Estimated by a model fitted to DFT

Hf5Si3(10-10)/Zn3P2(100) interface
functional: ML-estimated r2SCAN+rVV10
remark: this method failed a lab check: work of separation
interface separation energy: 2.9 J/m2

NbB(001)/cubic PbTiO3(110) interface
functional: ML-estimated r2SCAN+rVV10
remark: this method failed a lab check: work of separation
interface separation energy: 2.5 J/m2

Na(110)/PbF2(111) interface
functional: ML-estimated r2SCAN+rVV10
remark: this method failed a lab check: a work of adhesion's change between two substrates
work of interfacial separation per unit area: 0.9 J/m2

ScAl3(111)/YAg(111) interface
functional: ML-estimated r2SCAN+rVV10
interface separation energy: 2.2 J/m2

PdSb2(110)/HfRu(110) interface
functional: ML-estimated r2SCAN+rVV10
interface separation energy: 3 J/m2

Pt2Ge3(201)/TiS3(101) interface
functional: ML-estimated r2SCAN+rVV10
remark: this method failed a lab check: work of separation
interface separation energy: 0.8 J/m2

Fd-3m Bi2Ru2O7(111) on Fm-3m GeTe(111)
functional: ML-estimated r2SCAN+rVV10
remark: this method failed a lab check: work of separation
interface separation energy: 1.1 J/m2

R-3m Ti8C5(01-12) on Fm-3m CaSe(100)
functional: ML-estimated r2SCAN+rVV10
remark: this method failed a lab check: work of separation
interface separation energy: 1 J/m2

ZrRh3(111)/V3Ge(100) interface
functional: ML-estimated r2SCAN+rVV10
interface separation energy: 4.5 J/m2

Ni3Ge(100)/HfH2(101) interface
functional: ML-estimated r2SCAN+rVV10
interface separation energy: 4 J/m2

NaN3(01-12)/Ba3GeO(010) interface
functional: ML-estimated r2SCAN+rVV10
interface separation energy: 0.5 J/m2

Ag(110)/CrI3(0001) interface
functional: ML-estimated r2SCAN+rVV10
remark: this method failed a lab check: work of separation
interface separation energy: 0.6 J/m2